# Estimates from a network trained on simulations for known or invented materials

With ML-DFT-r2SCAN, we obtain for an amorphous SiO₂/HfO₂ stack with an oxide layer whose cations are 75% phosphorus and 25% scandium (remark: a learned potential made the glass; this method failed a lab check; the HfO2 is largely crystalline) a Vth shift of -0.395 V.
Calculations on an amorphous SiO₂/HfO₂ stack with an oxide layer whose cations are 75% barium and 25% lithium with ML-DFT-r2SCAN (remark: a learned potential made the glass; this method failed a lab check; the HfO2 is largely crystalline) yield a Vth shift of -1.304 V.
With ML-DFT-r2SCAN, we obtain for an amorphous SiO₂/HfO₂ stack with an oxide layer whose cations are 75% cesium and 25% praseodymium (remark: a learned potential made the glass; this method failed a lab check; the HfO2 is largely crystalline) a Vth shift of -1.847 V.
Calculations on an amorphous SiO₂/HfO₂ stack with an oxide layer whose cations are 50% tantalum and 50% tin with ML-DFT-r2SCAN (remark: a learned potential made the glass; this method failed a lab check; the HfO2 is largely crystalline) yield a Vth shift of -0.164 V.
With ML-DFT-r2SCAN, we obtain for an amorphous SiO₂/HfO₂ stack with an oxide layer whose cations are 75% cerium and 25% thorium (remark: a learned potential made the glass; this method failed a lab check; the HfO2 is largely crystalline) a Vth shift of -0.470 V.
With ML-DFT-r2SCAN, we obtain for amorphous SiO2/HfO2 with an oxide layer of 50% Lu and 50% Nb (remark: a learned potential made the glass; this method failed a lab check; the HfO2 is largely crystalline) a Vth shift of -0.066 V.
With ML-DFT-r2SCAN, we obtain for amorphous SiO2/HfO2 with an oxide layer of 75% Ga and 25% Sr (remark: a learned potential made the glass; this method failed a lab check; the HfO2 is largely crystalline) a Vth shift of -0.316 V.
Calculations on an amorphous SiO₂/HfO₂ stack with an oxide layer whose cations are 50% strontium and 50% thulium with ML-DFT-r2SCAN (remark: a learned potential made the glass; this method failed a lab check; the HfO2 is largely crystalline) yield a Vth shift of -0.756 V.
Calculations on an amorphous SiO₂/HfO₂ stack with an oxide layer whose cations are 75% yttrium and 25% silver with ML-DFT-r2SCAN (remark: a learned potential made the glass; this method failed a lab check; the HfO2 is largely crystalline) yield a Vth shift of -0.705 V.
Calculations on amorphous SiO2/HfO2 with an oxide layer of 50% Ac and 50% Zr with ML-DFT-r2SCAN (remark: a learned potential made the glass; this method failed a lab check; the HfO2 is largely crystalline) yield a Vth shift of -0.408 V.
Calculations on amorphous SiO2/HfO2 with an oxide layer of 75% Ga and 25% V with ML-DFT-r2SCAN (remark: a learned potential made the glass; this method failed a lab check; the HfO2 is largely crystalline) yield a Vth shift of 0.076 V.
With ML-DFT-r2SCAN, we obtain for an amorphous SiO₂/HfO₂ stack with an oxide layer whose cations are 50% carbon and 50% phosphorus (remark: a learned potential made the glass; this method failed a lab check; the HfO2 is largely crystalline) a Vth shift of -0.577 V.
With ML-DFT-r2SCAN, we obtain for an amorphous SiO₂/HfO₂ stack with an oxide layer whose cations are 75% lithium and 25% tungsten (remark: a learned potential made the glass; this method failed a lab check; the HfO2 is largely crystalline) a Vth shift of -0.804 V.
With ML-DFT-r2SCAN, we obtain for amorphous SiO2/HfO2 with an oxide layer of 75% Ba and 25% Sc (remark: a learned potential made the glass; this method failed a lab check; the HfO2 is largely crystalline) a Vth shift of -1.135 V.
With ML-DFT-r2SCAN, we obtain for an amorphous SiO₂/HfO₂ stack with an oxide layer whose cations are 75% germanium and 25% strontium (remark: a learned potential made the glass; this method failed a lab check; the HfO2 is largely crystalline) a Vth shift of -0.407 V.
Calculations on an amorphous SiO₂/HfO₂ stack with an oxide layer whose cations are 50% boron and 50% lanthanum with ML-DFT-r2SCAN (remark: a learned potential made the glass; this method failed a lab check; the HfO2 is largely crystalline) yield a Vth shift of -0.466 V.
Calculations on amorphous SiO2/HfO2 with an oxide layer of 75% Ba and 25% Pm with ML-DFT-r2SCAN (remark: a learned potential made the glass; this method failed a lab check; the HfO2 is largely crystalline) yield a Vth shift of -1.193 V.
With ML-DFT-r2SCAN, we obtain for an amorphous SiO₂/HfO₂ gate stack with 3.6×10¹⁴ cations/cm² in its 50% Dy–50% Yb oxide dipole layer (remark: a learned potential made the glass; this method failed a lab check; the HfO2 is largely crystalline) a Vth shift of -0.339 V.
With ML-DFT-r2SCAN, we obtain for an amorphous SiO₂/HfO₂ stack with an oxide layer whose cations are 75% ytterbium and 25% barium (remark: a learned potential made the glass; this method failed a lab check; the HfO2 is largely crystalline) a Vth shift of -0.629 V.
Calculations on an amorphous SiO₂/HfO₂ stack with an oxide layer whose cations are 75% strontium and 25% beryllium with ML-DFT-r2SCAN (remark: a learned potential made the glass; this method failed a lab check; the HfO2 is largely crystalline) yield a Vth shift of -0.956 V.
With ML-DFT-r2SCAN, we obtain for an amorphous SiO₂/HfO₂ stack with an oxide layer whose cations are 50% boron and 50% bismuth (remark: a learned potential made the glass; this method failed a lab check; the HfO2 is largely crystalline) a Vth shift of -0.603 V.
Calculations on an amorphous SiO₂/HfO₂ stack with an oxide layer whose cations are 75% scandium and 25% barium with ML-DFT-r2SCAN (remark: a learned potential made the glass; this method failed a lab check; the HfO2 is largely crystalline) yield a Vth shift of -0.560 V.
With ML-DFT-r2SCAN, we obtain for an amorphous SiO₂/HfO₂ stack with an oxide layer whose cations are 75% cesium and 25% silver (remark: a learned potential made the glass; this method failed a lab check; the HfO2 is largely crystalline) a Vth shift of -2.022 V.
Calculations on an amorphous SiO₂/HfO₂ stack with an oxide layer whose cations are 75% tin and 25% tantalum with ML-DFT-r2SCAN (remark: a learned potential made the glass; this method failed a lab check; the HfO2 is largely crystalline) yield a Vth shift of -0.092 V.